Predictions of a model fitted to DFT for real and hypothetical materials (not first-principles results)

Formula, Symmetry, System, Theory, Remark, Result
amorphous Si88Pa12 oxynitride with 52% N, -, -, ML-DFT-r2SCAN, a learned potential made the glass, static dielectric constant 8.0
calcium metatantalate, P-31m, "(0001) surface plane, from the bulk band edges", ML-DFT-r2SCAN, -, E_vac − E_VBM 5.85 eV
"a-TiON (36.7 at.% Ti, 43 at.% O and 20.3 at.% N)", -, -, ML-r2SCAN+rVV10, a learned potential made the glass, Young's modulus (Y) 157 GPa
amorphous lanthanum hafnium aluminum oxide (La0.44Hf0.37Al0.19O1.685), -, -, ML-r2SCAN+rVV10, a learned potential made the glass, Young's modulus (Y) 105 GPa
barium indium oxide, P21/c, -, ML-DFT-r2SCAN, -, ion-clamped dielectric constant (r²SCAN) 4.14
amorphous aluminum lanthanum silicon tantalum oxide (Al0.4La0.34Si0.14Ta0.12O1.69), -, -, ML-DFT-HSE06, a learned potential made the glass, estimated electronic gap counting tail states 5.43 eV
GaBAs2, I-42d, Ga vacancy, ML-DFT-HSE06, further charges may be stable, (0/-) thermodynamic transition level above the valence band edge 0.19 eV
cesium strontium hydride Cs2SrH4, I4/mmm, -, ML-DFT-r2SCAN, without LO-TO splitting, highest phonon wavenumber at q = 0 (without LO–TO splitting) 1008 cm-1
Hf2Ga3/CdTe(001) Schottky junction, -, -, ML-DFT-r2SCAN, -, interface energy 0.72 J m⁻²
Co4Si3, R3c, (11-20) surface, an ML model of the study of adsorption in HSE06 (starting from r2SCAN+rVV10's structures), -, E_ads(O) from HSE06 -0.40 eV
amorphous Si30Ge10Se41Te19, -, -, ML-r2SCAN+rVV10, a learned potential made the glass, formation energy per atom -0.21 eV atom⁻¹
Cr6AlTe, Pm-3, (100) surface, ML-DFT-r2SCAN, -, work function 4.02 eV
La-Zn-Ga compound LaZnGa, P21/c, -, ML-DFT-r2SCAN, -, ΔEf -0.59 eV atom⁻¹
Al15SbBi16Se48, R3, -, ML-DFT-r2SCAN, -, bulk modulus B0 25.8 GPa
Fm-3m KF(100) on P3121 Te(10-10), -, -, ML-r2SCAN+rVV10 with HSE06 band edges, -, Ev(KF) - Ev(Te) -3.57 eV
magnesium tungsten antimonide MgWSb, Pnma, (201) surface plane, ML-DFT-r2SCAN, -, surface energy γ 0.78 J m⁻²